- bismuth scandium phosphide (Bi₂ScP₃) (space group No. 164): ML-r2SCAN meta-GGA λ × ρ_0 70 ×10⁻¹⁶ Ω m²